Estimates for ideal, clean interfaces

| Crystal | Theory | Remark | Interfacial work of separation [J/m²] |
|---|---|---|---|
| PdGa(110) deposited on Nb$_3$Al$_2$C(110) | ML-predicted r2SCAN+rVV10 | - | 3.52 |
| R-3m PdCoO2(0001) on F-43m LiZnN(110) | ML-predicted r2SCAN+rVV10 | this method failed a lab check: work of separation | 3.06 |
| Re(0001) in contact with Sc$_2$O$_3$(110) | ML-predicted r2SCAN+rVV10 | this method failed a lab check: a work of adhesion's change between two substrates | 1.52 |
| Na$_3$P(0001) deposited on Sr$_4$As$_2$O(101) | ML-predicted r2SCAN+rVV10 | - | 0.82 |
| P4/mbm V3B2(110) on Fm-3m Ni(100) | ML-predicted r2SCAN+rVV10 | - | 5.72 |
| Au(100) deposited on TaP(001) | ML-predicted r2SCAN+rVV10 | - | 3.84 |
| CdSiAs$_2$(101) deposited on CuScS$_2$(11$\bar{2}$0) | ML-predicted r2SCAN+rVV10 | - | 0.54 |
| Na(110) in contact with Nb$_2$C(01$\bar{1}$2) | ML-predicted r2SCAN+rVV10 | this method has passed no lab check, and failed one on pairs that react | 1.13 |
| Ti$_3$Se$_4$(10$\bar{1}$0) deposited on ThTe(111) | ML-predicted r2SCAN+rVV10 | - | 1.99 |
| NbGa$_3$(112) deposited on K$_2$Pt(110) | ML-predicted r2SCAN+rVV10 | this method failed a lab check: work of separation | 1.38 |
| CuAu(101) on Pt-ended PtCoO2(0001) (delafossite structure) | ML-predicted r2SCAN+rVV10 | this method has passed no lab check, and failed one on pairs that react | 4.22 |
| V(110) in contact with B-ended ScB$_2$(11$\bar{2}$1) | ML-predicted r2SCAN+rVV10 | this method has passed no lab check, and failed one on pairs that react | 5.3 |
| Pm-3m Ni3Ge(111) on Cmcm SrSn(010) | ML-predicted r2SCAN+rVV10 | - | 1.67 |
| LiTl(100) deposited on BaGeO$_3$(001) | ML-predicted r2SCAN+rVV10 | this method failed a lab check: work of separation | 0.87 |
| Mo(110) in contact with LiTaO$_3$(11$\bar{2}$0) | ML-predicted r2SCAN+rVV10 | this method failed a lab check: a work of adhesion's change between two substrates | 2.1 |
| SrPd$_5$(0001) deposited on ThTe(110) | ML-predicted r2SCAN+rVV10 | - | 3.44 |
| P63/mmc Sm(0001) on Fm-3m Cs2SnCl6(111) | ML-predicted r2SCAN+rVV10 | this method failed a lab check: work of separation | 1.5 |
| Ru$_7$B$_3$(0001) deposited on MgBr$_2$(0001) | ML-predicted r2SCAN+rVV10 | this method failed a lab check: work of separation | 0.66 |
| Cu(100) deposited on Ni$_3$B(011) | ML-predicted r2SCAN+rVV10 | - | 3.65 |
| ScNbO$_4$(11$\bar{1}$) deposited on Y$_2$GeO$_5$(10$\bar{1}$) | ML-predicted r2SCAN+rVV10 | - | 1.46 |
| Cmcm Y3Ge4(001) on Cmcm HfTe5(021) | ML-predicted r2SCAN+rVV10 | - | 1.15 |
| NbIr(100) deposited on Sr$_2$NBr(0001) | ML-predicted r2SCAN+rVV10 | this method failed a lab check: work of separation | 0.79 |
| VIr$_3$(111) deposited on Ta$_2$N(11$\bar{2}$$\bar{1}$) | ML-predicted r2SCAN+rVV10 | - | 4.98 |
| LaMg(110) deposited on YPt$_2$(100) | ML-predicted r2SCAN+rVV10 | - | 2.72 |
| P6/mmm LaCu2(0001) on Pm-3m TiTc(100) | ML-predicted r2SCAN+rVV10 | - | 3.63 |
| RuAl(110) deposited on SiC(100) [F$\bar{4}$3m] | ML-predicted r2SCAN+rVV10 | this method failed a lab check: work of separation | 5.52 |
| Zr$_5$Ge$_3$(10$\bar{1}$0) deposited on BaO(100) | ML-predicted r2SCAN+rVV10 | this method failed a lab check: work of separation | 1.26 |
| Tl(10$\bar{1}$0) deposited on Hf(10$\bar{1}$0) | ML-predicted r2SCAN+rVV10 | - | 2.14 |
| TiC(100) deposited on Sr$_4$As$_2$O(001) | ML-predicted r2SCAN+rVV10 | this method failed a lab check: work of separation | 0.7 |
| NbRu(110) deposited on AlO$_2$H(100) | ML-predicted r2SCAN+rVV10 | this method failed a lab check: work of separation | 1.21 |
| CuAl(001) deposited on LaMg$_2$(100) | ML-predicted r2SCAN+rVV10 | - | 2.81 |
| Pnma SrGd2O4(100) on R-3m RbLuSe2(0001) | ML-predicted r2SCAN+rVV10 | - | 0.93 |